Machine-learning estimates, not calculations

According to ML-estimated DFT-HSE06, a Re–Y defect pair (ReSi–YSi) in beta-Si₃N₄ (remark: shallow levels aren't counted) has a transition level ε(-/2-) measured from the VBM of 4.64 eV.
At the estimated DFT-HSE06 level, Li on Hf's site next to Zr on Hf's site in monoclinic HfO2 (P21/c) (remark: shallow levels aren't counted) shows a transition level ε(0/-) measured from the VBM of 1.12 eV.
At the ML-DFT-HSE06 level, an Al–Ge defect pair (Al_Ge–Geᵢ) in Ge-I shows an association energy (Al_Ge[-] + Geᵢ[2+] → (Al_Ge-Geᵢ)[+], energy cost of separating the pair) of 1.28 eV.
At the ML-DFT-HSE06 level, a Ti–W defect pair (TiIn–WIn) in bixbyite In₂O₃ (Ia3̄) shows an association energy (neutral defects, energy cost of separating the pair) of -0.51 eV.
According to ML-DFT-r2SCAN, Sr migration by the vacancy mechanism in Y2O3 (Ia-3) (bixbyite, on Y's site, paired with a vacancy of Y, charge -4) has a migration barrier of 2.59 eV.
According to ML-DFT-HSE06, interstitial vanadium diffusion in BeO (P6₃mc) (wurtzite, net charge 0) has a migration barrier of 1.44 eV.
According to ML-DFT-HSE06, Hf on Ga's site next to N on As's site in zinc-blende GaAs (F-43m) has an association energy (Hf_Ga[+] + N_As[0] → (Hf_Ga-N_As)[+], energy cost of separating the pair) of 0.26 eV.
According to ML-estimated DFT-HSE06, an O–Cu defect pair (O_C–Cuᵢ) in 4H-SiC has an association energy (O_C[0] + Cuᵢ[+] → (O_C-Cuᵢ)[+], energy cost of separating the pair) of 1.72 eV.
At the ML-DFT-r2SCAN level, As migration by the vacancy mechanism in SiO2 (P3221) (α-quartz, on O's site, paired with a vacancy of O, charge -1) shows a migration barrier of 4.65 eV.
At the ML-DFT-r2SCAN level, V_Al-mediated Cd_Al diffusion in Al₂O₃ (R3̄c) (corundum, net charge -4) shows a migration barrier of 2.49 eV.
At the estimated DFT-HSE06 level, Fe on Hf's site next to Se on O's site in HfSiO4 (I41/amd) shows an association energy (Fe_Hf[-] + Se_O[+] → (Fe_Hf-Se_O)[0], energy cost of separating the pair) of 1.71 eV.
At the ML-predicted DFT-HSE06 level, Cr migration by the interstitial mechanism in Ga2O3 (C2/m) (β-phase, charge +2) shows a migration barrier of 0.58 eV.
At the ML-estimated DFT-HSE06 level, interstitial Fe next to interstitial Ni in alpha-quartz GeO2 (P3121) shows an association energy (neutral defects, energy cost of separating the pair) of 0.35 eV.
At the estimated DFT-HSE06 level, Ca on B's site next to interstitial N in h-BN (P63/mmc) shows an association energy (Ca_B[+] + Nᵢ[+] → (Ca_B-Nᵢ)[2+], energy cost of separating the pair) of 2.17 eV.
According to ML-estimated DFT-r2SCAN, V_Si-mediated Zn_Si diffusion in Si (Fd3̄m) (diamond-cubic, net charge 0) has a migration barrier of 1.46 eV.
According to ML-estimated DFT-HSE06, a Ba–Be defect pair (BaGa–BeZn) in ZnGaInO₄ (P2/m) (chemically ordered alloy) (remark: shallow levels aren't counted) has a transition level ε(0/-) measured from the VBM of 1.39 eV.
At the surrogate DFT-HSE06 level, a Mg–Zr defect pair (MgZn–ZrZn) in sphalerite ZnTe shows an association energy (Mg_Zn[0] + Zr_Zn[2+] → (Mg_Zn-Zr_Zn)[2+], energy cost of separating the pair) of 0.07 eV.
At the ML-estimated DFT-HSE06 level, a Bi–Re defect pair (BiC–ReC) in cubic diamond (C) (remark: shallow levels aren't counted) shows a transition level ε(+/0) measured from the VBM of 3.37 eV.
According to ML-predicted DFT-HSE06, a Re–Re defect pair (ReTi–ReTi) in anatase TiO₂ has an association energy (Fermi energy at the conduction band edge, energy cost of separating the pair) of 0.34 eV.
According to ML-predicted DFT-HSE06, a C–Ge defect pair (CAl–GeAl) in wurtzite AlN (P6₃mc) has an association energy (C_Al[+] + Ge_Al[+] → (C_Al-Ge_Al)[2+], energy cost of separating the pair) of -0.2 eV.
According to estimated DFT-HSE06, an Ag–Mo defect pair (AgZn–MoZn) in wurtzite ZnO (P6₃mc) (remark: shallow levels aren't counted) has a transition level ε(2+/+) measured from the VBM of 1.13 eV.
At the ML-predicted DFT-HSE06 level, Ca on Zr's site next to Fe on Zr's site in monoclinic ZrO2 (P21/c) (remark: shallow levels aren't counted) shows a transition level ε(0/-) measured down from the CBM of 4.06 eV.
According to surrogate DFT-HSE06, an As-on-Sc substitution neighboring the vanadium interstitial in C-type Sc₂O₃ (remark: shallow levels aren't counted) has a transition level ε(3+/2+) measured from the VBM of 2.37 eV.
At the estimated DFT-HSE06 level, an Al–Ti defect pair (AlZr–TiZr) in ordered Hf₀.₅Zr₀.₅O₂ (Pc) (chemically ordered alloy) shows an association energy (Al_Zr[-] + Ti_Zr[0] → (Al_Zr-Ti_Zr)[-], energy cost of separating the pair) of 0.19 eV.
At the estimated DFT-HSE06 level, a Sc–Zn defect pair (ScTi–ZnSr) in tetragonal TiSrO₃ shows an association energy (Sc_Ti[-] + Zn_Sr[+] + h⁺ → (Sc_Ti-Zn_Sr)[+], energy cost of separating the pair) of 0.26 eV.
At the ML-DFT-HSE06 level, a Mn–Ti defect pair (MnGa–TiGa) in wurtzite GaN (P6₃mc) shows an association energy (Mn_Ga[+] + Ti_Ga[+] → (Mn_Ga-Ti_Ga)[2+], energy cost of separating the pair) of -0.28 eV.
At the surrogate DFT-HSE06 level, a Li–P defect pair (LiIn–PIn) in zinc-blende InP shows an association energy (Li_In[-] + P_In[2+] → (Li_In-P_In)[+], energy cost of separating the pair) of 0.92 eV.
At the ML-predicted DFT-HSE06 level, a C–vacancy defect pair (CGa–VP) in zinc-blende GaP (remark: shallow levels aren't counted) shows a transition level ε(2+/+) measured from the VBM of 0.92 eV.
At the estimated DFT-HSE06 level, C on Mg's site next to Fe on Mg's site in MgO (Fm-3m) shows an association energy (C_Mg[2-] + Fe_Mg[-] → (C_Mg-Fe_Mg)[3-], energy cost of separating the pair) of 1.61 eV.
According to ML-predicted DFT-HSE06, a Ta–vacancy defect pair (TaZn–VSe) in zinc-blende ZnSe (F4̄3m) has an association energy (neutral defects, energy cost of separating the pair) of 0.81 eV.
At the ML-predicted DFT-HSE06 level, Cl on O's site next to La on Si's site in Si2N2O (Cmc21) (remark: shallow levels aren't counted) shows a transition level ε(+/0) measured from the VBM of 1.02 eV.
At the estimated DFT-HSE06 level, a C–Li defect pair (CAs–LiAl) in zinc-blende AlAs shows an association energy (Fermi energy at the valence band edge, energy cost of separating the pair) of 0.24 eV.